Ba3MgSb2O9 in P-3m1, (01-12) facet / ML-r2SCAN meta-GGA / ionization potential (IP) 5.39 eV
Rb2Pd3S4 in Fmmm, (001) surface / ML-r2SCAN+rVV10 / ionization potential (IP) 3.78 eV
Ba2GaInS5 in Cmc21, (010) facet / ML-r2SCAN meta-GGA / ionization potential (IP) 5.73 eV
As2S3 in P21/m, (010) facet / ML-r2SCAN+D4 / ionization potential (IP) 5.63 eV
CsOsO4 in I41/a, (001) surface / ML-r2SCAN meta-GGA / ionization potential (IP) 4.30 eV
CaYbH2Cl2 in P4mm, (103) surface / ML-r2SCAN meta-GGA / ionization potential (IP) 2.40 eV
Rb15AlIn2Se12 in P1, (3-10) surface / ML-r2SCAN+rVV10 / ionization potential (IP) 3.08 eV
KCu2VS4 in Ama2, (010) facet / ML-r2SCAN meta-GGA / ionization potential (IP) 4.46 eV